Machine-learning estimates, not calculations

[ML-r²SCAN+rVV10] aluminum(111) deposited on NbRu(110): work of separation = 3.93 J/m²
[ML-r²SCAN+rVV10] R3m BaTiO3(11-20) on F-43m BeTe(110): work of separation = 1.49 J/m²